Surrogate-model predictions for real and hypothetical materials (not calculations)

When a hexagonal Pt2B(0001)/AlGaSb2(100) (P-4m2) [zincblende (110)] Schottky contact is calculated with ML-r²SCAN+rVV10 with HSE06 band edges (remark: this method failed a lab check), the hole barrier is 0.36 eV.

We ran ML-r²SCAN+rVV10 with HSE06 band edges on a body-centered cubic Ta(110)/cubic Na2Se(111) Schottky contact (remark: this method failed a lab check) and found that its hole barrier is 2.85 eV.

We ran ML-r²SCAN+rVV10 with HSE06 band edges on a hexagonal Re(10-10)/trigonal SrMg2As2(0001) Schottky contact (remark: this method failed a lab check) and found that its hole barrier is 1.41 eV.

We ran ML-r²SCAN+rVV10 with HSE06 band edges on P4/mmm CoPt(001) on R-3m Bi4Te3(10-14) (remark: this method failed a lab check) and found that its hole barrier is 0.13 eV.

When Fm-3m Pt(111) on Pn-3m SiC2N4(110), fit 3 is calculated with ML-r²SCAN+rVV10 with HSE06 band edges (remark: this method failed a lab check), the hole barrier is 2.17 eV.

When a hexagonal NiAs(10-10)/tetragonal CuGaSe2(101) Schottky contact is calculated with ML-r²SCAN+rVV10 with HSE06 band edges (remark: this method failed a lab check), the hole barrier is 0.68 eV.

We ran ML-r²SCAN+rVV10 with HSE06 band edges on a trigonal Ta2C(0001)/trirutile-type Bi2MgO6(101) Schottky contact (remark: this method failed a lab check) and found that its hole barrier is 2.06 eV.

We ran ML-r²SCAN+rVV10 with HSE06 band edges on P6422 TaSi2(10-10) on P-3m1 La2O2S(01-11) (remark: this method failed a lab check) and found that its hole barrier is 3.07 eV.

When I4/mmm In(110) on Fm-3m SrS(100), fit 2 is calculated with ML-r²SCAN+rVV10 with HSE06 band edges (remark: this method failed a lab check), the hole barrier is 2.28 eV.

When a face-centered cubic Al(110)/orthorhombic CaTiO3(100) Schottky contact is calculated with ML-r²SCAN+rVV10 with HSE06 band edges (remark: this method failed a lab check), the hole barrier is 3.71 eV.

We ran ML-r²SCAN+rVV10 with HSE06 band edges on a cubic BaNbO3(110)/orthorhombic ThS2(011) Schottky contact (remark: this method failed a lab check) and found that its hole barrier is 1.84 eV.

When a Cu3Au-type NbIr3(100)/orthorhombic Sb2S3(100) Schottky contact is calculated with ML-r²SCAN+rVV10 with HSE06 band edges (remark: this method failed a lab check), the hole barrier is 0.76 eV.

We ran ML-r²SCAN+rVV10 with HSE06 band edges on a cubic YH2(110)/cubic Si(110) Schottky contact (remark: this method failed a lab check) and found that its hole barrier is 0.57 eV.

When Fm-3m Ag(111) on R-3c FeBO3(0001) is calculated with ML-r²SCAN+rVV10 with HSE06 band edges (remark: this method failed a lab check), the hole barrier is 2.69 eV.

When a cubic HfW2(111)/trigonal SiO2(01-11) Schottky contact is calculated with ML-r²SCAN+rVV10 with HSE06 band edges (remark: this method failed a lab check), the hole barrier is 5.29 eV.

We ran ML-r²SCAN+rVV10 with HSE06 band edges on a face-centered cubic Pd(111)/α-BaCu2Se2(100) Schottky contact (remark: this method failed a lab check) and found that its hole barrier is 0.60 eV.